Properties predicted by machine learning for materials that may not exist (not calculations):

Within ML-r2SCAN+rVV10, Bi₂Se₃ monolayer supported on RhTe₂ is found to have an unrelaxed separation energy per unit area of 0.30 J/m^2.

Within ML-r2SCAN+rVV10, monolayer GeS on NbS2 is found to have an unrelaxed separation energy per unit area of 0.40 J/m^2.

HfSe₂ monolayer supported on Ga(010) was studied in ML-r2SCAN+rVV10, where its unrelaxed separation energy per unit area equals 0.61 J/m^2.

WSe₂ monolayer supported on Ag(111) was studied in ML-r2SCAN+rVV10, where its unrelaxed separation energy per unit area equals 0.64 J/m^2.

MoSe₂ monolayer supported on TiS₂ was studied in ML-r2SCAN+rVV10, where its unrelaxed separation energy per unit area equals 0.31 J/m^2.

Within ML-r2SCAN+rVV10, Bi₂Te₃ monolayer supported on Au(110) is found to have an unrelaxed separation energy per unit area of 0.90 J/m^2.

BiOBr monolayer supported on Tl(0001) was studied in ML-r2SCAN+rVV10, where its unrelaxed separation energy per unit area equals 0.34 J/m^2.

monolayer α-In2Se3 (octahedral In down) on Td-MoTe2 was studied in ML-r2SCAN+rVV10, where its unrelaxed separation energy per unit area equals 0.27 J/m^2.

GaSe monolayer supported on ZrN(100) was studied in ML-r2SCAN+rVV10, where its unrelaxed separation energy per unit area equals 1.21 J/m^2.

WSSe monolayer (Se side down) supported on Rh(110) was studied in ML-r2SCAN+rVV10, where its unrelaxed separation energy per unit area equals 1.41 J/m^2.

PbI₂ monolayer supported on VS₂ was studied in ML-r2SCAN+rVV10, where its unrelaxed separation energy per unit area equals 0.21 J/m^2.

monolayer ZrNCl on Hf(0001) was studied in ML-r2SCAN+rVV10, where its unrelaxed separation energy per unit area equals 1.07 J/m^2.

GaSe monolayer supported on Re(101̄0) was studied in ML-r2SCAN+rVV10, where its unrelaxed separation energy per unit area equals 2.01 J/m^2.

monolayer Bi2Te3 on Au(111) was studied in ML-r2SCAN+rVV10, where its unrelaxed separation energy per unit area equals 0.75 J/m^2.

PbI₂ monolayer supported on Rh(111) was studied in ML-r2SCAN+rVV10, where its unrelaxed separation energy per unit area equals 0.70 J/m^2.

GaSe monolayer supported on TiC(100) was studied in ML-r2SCAN+rVV10, where its unrelaxed separation energy per unit area equals 0.40 J/m^2.

MoSe₂ monolayer supported on ZrSiS was studied in ML-r2SCAN+rVV10, where its unrelaxed separation energy per unit area equals 0.30 J/m^2.

Within ML-r2SCAN+rVV10, MoSe₂ monolayer supported on TaS₂ is found to have an unrelaxed separation energy per unit area of 0.35 J/m^2.

Within ML-r2SCAN+rVV10, SnS monolayer supported on RhTe₂ is found to have an unrelaxed separation energy per unit area of 0.40 J/m^2.

ZrS₂ monolayer supported on VTe₂ was studied in ML-r2SCAN+rVV10, where its unrelaxed separation energy per unit area equals 0.28 J/m^2.

Within ML-r2SCAN+rVV10, GeS monolayer supported on Pt₃Sn(111) is found to have an unrelaxed separation energy per unit area of 1.75 J/m^2.

MoSSe monolayer (S side down) supported on ZrSiTe was studied in ML-r2SCAN+rVV10, where its unrelaxed separation energy per unit area equals 0.29 J/m^2.

monolayer TiS3 on TiS2 was studied in ML-r2SCAN+rVV10, where its unrelaxed separation energy per unit area equals 0.28 J/m^2.

SnS monolayer supported on CoSi₂(111) was studied in ML-r2SCAN+rVV10, where its unrelaxed separation energy per unit area equals 0.79 J/m^2.

Within ML-r2SCAN+rVV10, BiOCl monolayer supported on Au(100) is found to have an unrelaxed separation energy per unit area of 0.40 J/m^2.

monolayer h-BN on ZrN(100) was studied in ML-r2SCAN+rVV10, where its unrelaxed separation energy per unit area equals 0.47 J/m^2.

Within ML-r2SCAN+rVV10, WSi₂N₄ monolayer supported on TiN(100) is found to have an unrelaxed separation energy per unit area of 0.46 J/m^2.

monolayer Sb2Te3 on ZrSiS was studied in ML-r2SCAN+rVV10, where its unrelaxed separation energy per unit area equals 0.33 J/m^2.

ZrNCl monolayer supported on TiN(100) was studied in ML-r2SCAN+rVV10, where its unrelaxed separation energy per unit area equals 0.80 J/m^2.

monolayer SnSe2 on Ti(0001) was studied in ML-r2SCAN+rVV10, where its unrelaxed separation energy per unit area equals 7.15 J/m^2.

Within ML-r2SCAN+rVV10, monolayer ZrNCl on Rh(100) is found to have an unrelaxed separation energy per unit area of 0.54 J/m^2.

ZrS₂ monolayer supported on Ag(111) was studied in ML-r2SCAN+rVV10, where its unrelaxed separation energy per unit area equals 0.85 J/m^2.